Predictions of a model fitted to DFT for real and hypothetical materials (not simulated directly)

At the ML-r2SCAN+rVV10 level, amorphous NbGeON (22.4 at.% Nb, 9.6 at.% Ge, 53.7 at.% O and 14.3 at.% N) (remark: a learned potential made the glass) shows a density of 4.6 g/cm3.
At the ML-r2SCAN+rVV10 level, Ru in dilute solid solution in bismuth (Bi) (space group R-3m, No. 166) shows a solution energy relative to the elemental solute of 2.4 eV.
At the ML-HSE06 on a learned potential's paths level, Hg migration by the interstitial mechanism in Hg8S7O (space group F-43m) (charge: 2, path: the easiest) shows a diffusion barrier of 0.4 eV.
At the ML-r2SCAN+rVV10 with HSE06 band edges level, V_Mn in manganese disulfide (MnS2) (space group R-3m, No. 166) (at the allowed chemical potentials that minimize its formation energy) (remark: further charges may be stable) shows an E_form (E_F at midgap) of 2.6 eV.